{"formula": "Hf3Sc6Co5Sn6(0001)", "sg": "P-6m2", "xc": "ML-r2SCAN", "adsorption energy E_ads of N at the r2SCAN level [eV]": -2.34}
{"formula": "LaCa2Au4(112)", "sg": "Immm", "xc": "ML-RPBE", "E_ads of CO (RPBE) [eV]": -0.51}
{"formula": "cubic Laves phase GdRh2(111)", "xc": "an ML model of the study of adsorption in HSE06 (starting from r2SCAN's structures)", "adsorption energy E_ads of CO calculated with the HSE06 hybrid functional [eV]": -2.87}
{"formula": "Al2Pd5Cu(112)", "sg": "P4/mmm", "xc": "ML-r2SCAN", "adsorption energy of CO calculated with the r²SCAN functional [eV]": -1.61}
{"formula": "Ba3TlAu6Te5(10-10)", "sg": "P31m", "xc": "an ML model of the study of adsorption in HSE06 (starting from r2SCAN's structures)", "HSE06 ΔE_ads(N) [eV]": 2.04}
{"formula": "Rb2Ni3SbO8(010)", "sg": "P-1", "xc": "an ML model of the study of adsorption in HSE06+D4 (starting from r2SCAN's structures)", "adsorption energy E_ads of H2O calculated using HSE06 with the D4 dispersion correction [eV]": -0.94}
{"formula": "LiFe2Ni2Se6(112)", "sg": "I41md", "xc": "ML-RPBE", "O adsorption energy (RPBE) [eV]": 1.42}
{"formula": "HfV4Mo(331)", "sg": "F-43m", "xc": "ML-r2SCAN", "adsorption energy E_ads of O at the r2SCAN level [eV]": -3.37}
{"formula": "CaPd4As2(010)", "sg": "Cmmm", "xc": "ML-RPBE", "E_ads of OH (RPBE) [eV]": -0.87}
{"formula": "LaSbTe(101)", "sg": "I4/mmm", "xc": "ML-RPBE", "E_ads of CO (RPBE) [eV]": -0.36}
{"formula": "Ti2HfZn(110)", "sg": "Fm-3m", "xc": "an ML model of the study of adsorption in HSE06 (starting from r2SCAN's structures)", "HSE06 ΔE_ads(S) [eV]": -3.81}
{"formula": "CuGeAsO(0001)", "sg": "R3m", "xc": "an ML model of the study of adsorption in HSE06 (starting from r2SCAN's structures)", "HSE06 ΔE_ads(O) [eV]": 1.94}
{"formula": "NiAu(112)", "sg": "I41/amd", "xc": "ML-RPBE", "O adsorption energy (RPBE) [eV]": 0.97}
{"formula": "HgCd3S4(100)", "sg": "P-43m", "xc": "an ML model of the study of adsorption in HSE06+D4 (starting from r2SCAN+rVV10's structures)", "HSE06+D4 adsorption energy of oxygen [eV]": 2.47}
{"formula": "OsIrO4(010)", "sg": "P2/m", "xc": "an ML model of the study of adsorption in HSE06 (starting from r2SCAN's structures)", "adsorption energy E_ads of OH calculated with the HSE06 hybrid functional [eV]": 0.17}
{"formula": "FePd5Pt6(001)", "sg": "Cmmm", "xc": "ML-RPBE", "E_ads of OH (RPBE) [eV]": 0.57}
{"formula": "Sm4Co17B3(001)", "sg": "Cmmm", "xc": "ML-RPBE", "E_ads of OH (RPBE) [eV]": -1.32}
{"formula": "La5ZrAl5Fe2As(11-20)", "sg": "P3m1", "xc": "an ML model of the study of adsorption in HSE06+D4 (starting from r2SCAN's structures)", "HSE06+D4 adsorption energy of hydrogen [eV]": -1.01}
{"formula": "antifluorite dicalcium silicide(111)", "xc": "an ML model of the study of adsorption in HSE06+D4 (starting from r2SCAN's structures)", "adsorption energy E_ads of OH calculated using HSE06 with the D4 dispersion correction [eV]": -1.06}
{"formula": "Pt2Cu2Au", "sg": "P-4", "case": "(111) surface", "xc": "an ML model of the study of adsorption in HSE06+D4 (starting from r2SCAN's structures)", "HSE06+D4 adsorption energy of oxygen [eV]": 1.17}
{"formula": "Mg3ZnIn(120)", "sg": "C2/m", "xc": "an ML model of the study of adsorption in HSE06+D4 (starting from r2SCAN's structures)", "HSE06+D4 adsorption energy of hydrogen [eV]": -0.18}
{"formula": "Sc2Al3Ga2Sn18Ir(001)", "sg": "P1", "xc": "ML-RPBE", "H adsorption energy (RPBE) [eV]": 0.08}
{"formula": "Ti2As(210)", "sg": "P42/mnm", "xc": "ML-RPBE", "O adsorption energy (RPBE) [eV]": -3.06}
{"formula": "Hf4TaN5(001)", "sg": "I4/mmm", "xc": "an ML model of the study of adsorption in HSE06 (starting from r2SCAN's structures)", "HSE06 ΔE_ads(H) [eV]": -0.65}
{"formula": "C6H14N4O8S2(010)", "sg": "Cc", "xc": "an ML model of the study of adsorption in HSE06+D4 (starting from r2SCAN's structures)", "HSE06+D4 adsorption energy of chlorine [eV]": 0.24}
{"formula": "Ta5As6(110)", "sg": "Cmmm", "xc": "ML-r2SCAN", "adsorption energy E_ads of S at the r2SCAN level [eV]": -1.95}
{"formula": "CaYAgSe3", "sg": "C2/m", "case": "(010) surface", "xc": "ML-RPBE", "E_ads of CO (RPBE) [eV]": -0.34}
{"formula": "Rh3Ir2In4(10-10)", "sg": "P-6", "xc": "ML-RPBE", "N adsorption energy (RPBE) [eV]": 0.51}
{"formula": "Sc2Ir3Bi(001)", "sg": "P4/nmm", "xc": "ML-RPBE", "H adsorption energy (RPBE) [eV]": 0.11}
{"formula": "MgZr2Au(001)", "sg": "P4mm", "xc": "ML-RPBE", "Cl adsorption energy (RPBE) [eV]": -2.01}
{"formula": "TaAuGaSn(111)", "sg": "Pmmm", "xc": "ML-RPBE", "O adsorption energy (RPBE) [eV]": -0.83}
{"formula": "TiPd3(111)", "sg": "Pm-3m", "xc": "ML-RPBE", "H adsorption energy (RPBE) [eV]": -0.43}